Rough figures, taken from calculations and perturbed at random

α-quartz SiO2, C_O-Mg_Si pair; approximate HSE06 (remark: C_O–Mg_Si(+2) has rearranged away from the named sites; C_O–Mg_Si(+2) may not be converged; C_O–Mg_Si(+1) may not be converged); position of the +2/+1 level above the VBM 2.52 eV
sinoite (Si2N2O), B on Si's site next to N on O's site; approximate HSE06; transition level above valence band (-1/-2) 3.73 eV
rhombohedral perovskite LaAlO3, V_Al-V_O complex; approximate HSE06; E(-2/-3) − E_VBM 5.02 eV
alpha-Al2O3, single H interstitial and an extra H atom between lattice sites on neighbouring sites; approximate HSE06; +2/0 charge-state transition energy above the VBM 4.22 eV
zinc-blende AlAs, oxygen atom occupying an arsenic site next to the aluminum vacancy; approximate HSE06; +1/0 level relative to the VBM 0.4 eV
zinc-blende GaAs, B at a site normally held by Ga paired with As substituting for Ga at nearest-neighbour distance; approximate HSE06; transition level for +2/+1 relative to the VBM 0.42 eV
m-ZrO2, C_O-Sc_Zr complex; approximate HSE06 (remark: C_O–Sc_Zr(+3) has rearranged away from the named sites); transition level above valence band (+3/+1) 3.13 eV
4H-SiC, extra C atom between lattice sites and one S atom in place of a host C atom on neighbouring sites; approximate HSE06 (remark: S_C–C_i(0) has rearranged away from the named sites; S_C–C_i(-1) has rearranged away from the named sites); E(0/-1) − E_VBM 2.6 eV
hexagonal La2O3, V_O defect in the first coordination shell of F at a site normally held by O; approximate HSE06; energy of the +1/-1 transition above the valence band top 5.55 eV
cubic ZnS, Zn vacancy; approximate HSE06 (remark: the host may rearrange around v_Zn(+1)); +1/0 level relative to the VBM 0.5 eV
monoclinic HfO2 in P21/c, Si at a site normally held by Hf in the first coordination shell of interstitial H; approximate HSE06; transition level for +1/-1 relative to the VBM 3.3 eV
InGaZnO4 in P2/m, Li on Zn's site next to interstitial H, an ordered alloy; approximate HSE06; +1/0 ionization level above the VBM -0.15 eV
quartz-type GeO2, N_O substitution next to a Si_Ge substitution; approximate HSE06 (remark: the host may rearrange around N_O–Si_Ge(+2)); energy of the +2/+1 transition above the valence band top 0.51 eV
zinc-blende InP, Se on P's site next to Sn on In's site; approximate HSE06; transition level above valence band (+1/0) 1.68 eV
wurtzite AlN, substitutional Mg on the Al site and the Hf_Al substitutional defect on neighbouring sites; approximate HSE06; ε(0/-1) − E_V 5.42 eV
Hf0.5Zr0.5O2 in hafnia's polar orthorhombic form, with Hf and Zr in alternate (001) planes, complex of W substituting for Hf and Sc at a site normally held by Hf at nearest-neighbour separation; approximate HSE06; ε(+1/0) referenced to the valence band edge 3.42 eV